Rough figures, taken from calculations and perturbed at random

α-Al2O3, vacancy on the oxygen site beside hafnium on the aluminum site
functional: approximate HSE06
neutral-state association energy: 2.79 eV